Machine-learning estimates, not calculations

{"compound": "Fm-3m Al(111) on Pnma Co2Si(001)", "method": "ML-estimated r2SCAN+rVV10", "separation work [J/m²]": 3.7}